# Output of a DFT surrogate for materials that may not exist (not simulated directly)

When the Al4Bi2O9 (010) surface (P-1) is calculated with ML-r²SCAN, the ionization potential is 5.69 eV.